Surrogate-model predictions

FeAl6(001)/Ru7B3(0001) interface by surrogate r²SCAN+rVV10 => separation work 5.19 J m⁻²
R-3m As(0001) on Im-3m Na(111) by surrogate r²SCAN+rVV10 => separation work 0.78 J m⁻²
Yb(110)/MgAg(110) interface by surrogate r²SCAN+rVV10 => separation work 1.54 J m⁻²
SrTl(100)/hexagonal MoS2(0001) interface by surrogate r²SCAN+rVV10 (remark: this method failed a lab check: work of separation) => separation work 1.45 J m⁻²